ML-r2SCAN+rVV10 with HSE06 band edges predicts that TiAl(101) on HfSiO4(101) (zircon structure) has an electron Schottky barrier of 2.83 eV.

ML-r2SCAN+rVV10 with HSE06 band edges predicts that a CuZn (110) coating on SrHfO3 (001) has an electron Schottky barrier of 2.17 eV.

ML-r2SCAN+rVV10 with HSE06 band edges gives an In (101) coating on LiCl (001) an electron Schottky barrier of 3.65 eV.

ML-r2SCAN+rVV10 with HSE06 band edges gives a Pd (111) coating on Ta2O5 (111) an electron Schottky barrier of 1.67 eV.

ML-r2SCAN+rVV10 with HSE06 band edges predicts that a Na (110) coating on ZnO (11−20) has an electron Schottky barrier of -0.41 eV.

ML-r2SCAN+rVV10 with HSE06 band edges gives an In (101) coating on AlF3 (11−20) an electron Schottky barrier of 1.14 eV.

ML-r2SCAN+rVV10 with HSE06 band edges gives a Mo (110) coating on YAlO3 (010) an electron Schottky barrier of 3.52 eV.

ML-r2SCAN+rVV10 with HSE06 band edges gives a Fe (110) coating on β-gallia-type Ga2O3 (100) an electron Schottky barrier of 0.34 eV.

ML-r2SCAN+rVV10 with HSE06 band edges gives a TiAl (101) coating on BeO (10−10) an electron Schottky barrier of 4.84 eV.

ML-r2SCAN+rVV10 with HSE06 band edges predicts that a CuPd (110) coating on BeO (10−10) has an electron Schottky barrier of 5.64 eV.

ML-r2SCAN+rVV10 with HSE06 band edges predicts that a CuZn (110) coating on Li3PO4 (110) has an electron Schottky barrier of 4.79 eV.

ML-r2SCAN+rVV10 with HSE06 band edges gives a Sc (0001) coating on BaO (001) an electron Schottky barrier of -0.14 eV.